{"compound": "Hf₃AgC₂", "space_group": "P6₃/mmc", "method": "ML-r²SCAN", "shear modulus [GPa]": 74}
{"compound": "FeCdO₂", "space_group": "C2", "method": "ML-HSE06", "predicted bandgap energy [eV]": 0.75}
{"compound": "amorphous Sb34S48Se18", "method": "ML-r²SCAN+rVV10", "remark": "a learned potential made the glass", "Young's modulus [GPa]": 20.2}
{"compound": "SrSnO₃/KTa₀.₇₅Nb₀.₂₅O₃ heterojunction (substrate: La₀.₅Y₀.₅Al₀.₂₅Sc₀.₇₅O₃(001))", "method": "an ML model of a dielectric-dependent hybrid + spin-orbit coupling", "remark": "this method failed a lab check", "Ev(SrSnO₃) - Ev(KTa₀.₇₅Nb₀.₂₅O₃) [eV]": -0.48}
{"compound": "VO(BO₃)", "space_group": "C2", "method": "ML-r²SCAN+rVV10", "shear modulus [GPa]": 16.6}
{"compound": "Zn2AuInTe4", "space_group": "I-42m", "method": "ML-r²SCAN", "ε_elec from r2SCAN": 10.3}
{"compound": "Li₂In₂TeS₃", "space_group": "C2", "system": "Li-site vacancy", "method": "ML-HSE06", "remark": "further charges may be stable", "trap level Et − Ev (0/1-) [eV]": 0.64}
{"compound": "Ni(111) on top of YAlO₃(001)", "method": "ML-r²SCAN+rVV10 with HSE06 band edges", "n-type SBH [eV]": 3.55}
{"compound": "Ti6Si2Sn3P", "space_group": "Pmm2", "method": "ML-r²SCAN", "plasma frequency [eV]": 2.65}
{"compound": "C₁₀H₁₆U₂N₂O₂", "space_group": "P2₁/c", "method": "ML-r²SCAN+rVV10", "formation enthalpy [eV atom⁻¹]": -0.43}
{"compound": "KBiSnS₃", "space_group": "P422", "method": "ML-r²SCAN+rVV10", "shear modulus [GPa]": 16.4}
{"compound": "Sr2Sn2N", "space_group": "P-3", "system": "neutral N vacancy, N-rich", "method": "ML-r²SCAN", "ΔEf [eV]": 1.43}
{"compound": "a-Ta₀.₇₆Ti₀.₁₁Hf₀.₀₇Zr₀.₀₆O₂.₃₈", "method": "ML-r²SCAN", "remark": "a learned potential made the glass", "static k value": 19.8}
{"compound": "Y(101̄0)–monolayer α-In₂Se₃ (tetrahedral In down) interface", "method": "ML-r²SCAN+rVV10", "unrelaxed W_sep [J/m^2]": 6.19}
{"compound": "Cmcm ZrTe5(010) on R-3m BaNiF6(11-20)", "method": "ML-r²SCAN+rVV10", "remark": "this method failed a lab check", "W_sep [J/m^2]": 0.42}
{"compound": "GaAsSb (Sb fraction 0.875)/In₀.₁₈₇₅Al₀.₆₈₇₅Ga₀.₁₂₅Sb heterojunction (substrate: GaP(001))", "method": "ML-HSE06 + spin-orbit coupling", "remark": "this method failed a lab check", "Ec(In₀.₁₈₇₅Al₀.₆₈₇₅Ga₀.₁₂₅Sb) - Ec(GaAs₀.₁₂₅Sb₀.₈₇₅) [eV]": -0.31}
{"compound": "Ba2Hf2CrWO12", "space_group": "R3", "method": "ML-r²SCAN", "remark": "without LO-TO splitting", "maximum zone-center phonon frequency (no LO-TO splitting) [cm-1]": 870}
{"compound": "Bi₂MnSnS₆", "space_group": "R3", "system": "neutral S-site vacancy, S-rich limit", "method": "ML-r²SCAN+rVV10", "ΔEf [eV]": 1.53}
{"compound": "ScZnCdAsCl₃", "space_group": "P1", "method": "ML-r²SCAN", "conduction-band effective mass [m_e]": 1.28}
{"compound": "Mg₂₁Be₁₄Bi₃P₂", "space_group": "P6̄m2", "method": "ML-r²SCAN", "predicted bandgap energy [eV]": 0.00}
{"compound": "Nd₂MgSnO₆", "space_group": "P2₁/c", "system": "(010) surface plane", "method": "an ML model of the study of adsorption in HSE06 (starting from r²SCAN's structures)", "OH adsorption energy (HSE06) [eV]": 0.67}
{"compound": "Na2(O2)Br", "space_group": "C2/c", "system": "Na on Br's site", "method": "ML-r²SCAN with HSE06 band edges", "remark": "further charges may be stable", "trap level Et − Ev (0/1-) [eV]": 2.36}
{"compound": "Sc₄SeS₅", "space_group": "C2/m", "system": "Se-site vacancy", "method": "ML-HSE06", "remark": "further charges may be stable", "trap level Et − Ev (1+/0) [eV]": 0.91}
{"compound": "K2BaSeO6", "space_group": "I213", "method": "ML-rev-vdW-DF2", "formation enthalpy [eV atom⁻¹]": -1.53}